Surrogate-model predictions

Crystal & Theory & Ideal work of separation (W_sep) [J/m2] \\
\hline
Fd-3m Fe₃O₄(110) covered by Pm-3m YAg(110) & ML-estimated r2SCAN+rVV10 & 2.44 \\
Fd-3m Si(100) covered by F-43m ScPtSb(110) & ML-estimated r2SCAN+rVV10 & 2.15 \\
Pnma ZrPtGe(001) covered by Fm-3m VN(100) & ML-estimated r2SCAN+rVV10 & 1.73 \\
P4/nmm TaMoN(001) covered by Fm-3m PaN(100) & ML-estimated r2SCAN+rVV10 & 2.31 \\